Estimates for ideal, clean interfaces

Fm-3m TiC(100) on Cmc21 MoP2(010) by ML-r2SCAN+rVV10 -> ideal work of separation 1.75 J m-2
tetragonal NbP(101) deposited on hexagonal Pd2Ge(11-21) by ML-r2SCAN+rVV10 -> ideal work of separation 2.71 J m-2
hexagonal Mg(0001) deposited on cubic Sc3InN(110) by ML-r2SCAN+rVV10 -> ideal work of separation 1.32 J m-2
orthorhombic CaTiO3(010) deposited on pyrochlore La2Sn2O7(100) by ML-r2SCAN+rVV10 -> ideal work of separation 1.55 J m-2
cubic TaN(100) deposited on orthorhombic LaAsTe(101) by ML-r2SCAN+rVV10 (remark: this method failed a lab check: work of separation) -> ideal work of separation 1.03 J m-2
CsCl-type ThTe(100) deposited on bcc Ra(110) by ML-r2SCAN+rVV10 -> ideal work of separation 1.22 J m-2
Fe(110)/CoSi2(111) by ML-r2SCAN+rVV10 (remark: this method has passed no lab check, and failed one on pairs that react) -> ideal work of separation 3.84 J m-2
FeB-type ZrGe(010) deposited on tetragonal WO3(001) by ML-r2SCAN+rVV10 (remark: this method failed a lab check: work of separation) -> ideal work of separation 1.86 J m-2